# A fitted model's guesses for real and hypothetical materials

formula; method; remark; density ρ [g/cm3]
amorphous 83HfO2·11MgO·6SrO; ML-r²SCAN+rVV10; a learned potential made the glass; 8.72
amorphous Si38As35Te27; ML-r²SCAN+rVV10; a learned potential made the glass; 4.22
amorphous Ge75As16Si9 oxide; ML-r²SCAN+rVV10; a learned potential made the glass; 3.57
amorphous Co63W22Ni15; ML-DFT-r2SCAN; a learned potential made the glass; 12.10
amorphous 44.9Ta2O5·18.8GeO2·18.8HfO2·17.4SiO2; ML-r²SCAN+rVV10; a learned potential made the glass; 6.65
amorphous Si44Ni36Al13Ge7 oxide; ML-r²SCAN+rVV10; a learned potential made the glass; 3.22
amorphous Al0.77Si0.16B0.07O1.464N0.077; ML-r²SCAN+rVV10; a learned potential made the glass; 2.97
amorphous Si0.49B0.26Y0.25O1.269N0.317; ML-r²SCAN+rVV10; a learned potential made the glass; 3.21
amorphous Si63Y22Zr15 oxide; ML-r²SCAN+rVV10; a learned potential made the glass; 3.43
amorphous Al0.46Zr0.43La0.11O0.875N0.56; ML-r²SCAN+rVV10; a learned potential made the glass; 4.72
amorphous 46SiO2·39.1GeO2·14.9Na2O; ML-r²SCAN+rVV10; a learned potential made the glass; 3.01
amorphous Ba0.53Si0.43K0.04O0.564N0.564; ML-r²SCAN+rVV10; a learned potential made the glass; 4.59
amorphous Zr76Co13B11; ML-DFT-r2SCAN; a learned potential made the glass; 6.63
amorphous 75.4HfO2·7.7La2O3·15.3ZrO2·1.6Y2O3; ML-r²SCAN+rVV10; a learned potential made the glass; 8.30
amorphous Si53B31P16 oxide; ML-r²SCAN+rVV10; a learned potential made the glass; 2.17
amorphous Ni74Ta14Co12; ML-DFT-r2SCAN; a learned potential made the glass; 10.87
amorphous La68Ni26W6; ML-DFT-r2SCAN; a learned potential made the glass; 7.00
amorphous 53.8La2O3·35.4SiO2·10.8TiO2; ML-r²SCAN+rVV10; a learned potential made the glass; 5.49
amorphous Fe47Ta13Ga10B30; ML-DFT-r2SCAN; a learned potential made the glass; 9.14
amorphous Ga46Te31Se23; ML-r²SCAN+rVV10; a learned potential made the glass; 5.16
amorphous Zr65B21N14; ML-DFT-r2SCAN; a learned potential made the glass; 6.23
amorphous Co59Ta28Na13; ML-DFT-r2SCAN; a learned potential made the glass; 10.21
amorphous Fe78Co7Cu2P13; ML-DFT-r2SCAN; a learned potential made the glass; 7.41
amorphous B0.7Lu0.3O0.516N0.656; ML-r²SCAN+rVV10; a learned potential made the glass; 5.03
amorphous Nb70Ge30; ML-r²SCAN+rVV10; a learned potential made the glass; 7.82
amorphous Si95Hf5 oxynitride with 37% N; ML-r²SCAN+rVV10; a learned potential made the glass; 2.95
amorphous Zr34Te66; ML-r²SCAN+rVV10; a learned potential made the glass; 5.62
amorphous 66.7SiO2·23.3Al2O3·10B2O3; ML-r²SCAN+rVV10; a learned potential made the glass; 2.36
amorphous Si0.72Al0.28O1.495N0.243; ML-r²SCAN+rVV10; a learned potential made the glass; 2.53
amorphous 42.2HfO2·20.5Ta2O5·37.3ZnO; ML-r²SCAN+rVV10; a learned potential made the glass; 8.08
amorphous S57Bi28P15 oxide; ML-r²SCAN+rVV10; a learned potential made the glass; 4.47
amorphous 70.2SiO2·25.1TiO2·4.7Y2O3; ML-r²SCAN+rVV10; a learned potential made the glass; 2.79